# Predictions of a model fitted to DFT (not simulated directly)

ML-r²SCAN+rVV10 predicts that amorphous Si-W-C-H (30 at.% W, 14 at.% C and 9 at.% H, balance Si, density 2.424 g/cm³) (remark: a learned potential made the glass) has a Young's modulus (Y) of 186 GPa.
ML-r2SCAN gives amorphous Zn-Zr-B (41 at.% Zr and 5 at.% B, balance Zn) (remark: a learned potential made the glass) an energy of formation from the elements of -0.19 eV per atom.
ML-r2SCAN predicts that tetragonal Zn2Fe4Ba3Sb4P2 (I4/mmm) has an enthalpy of formation of -0.61 eV per atom.
an ML model of the study of a defect (r²SCAN, against HSE06's band edges) gives As at an interstitial site (As_i) in triclinic CaGe2O5 (remark: further charges may be stable) a defect formation enthalpy at mid-gap EF under the growth conditions most favourable to the defect of 4.26 eV.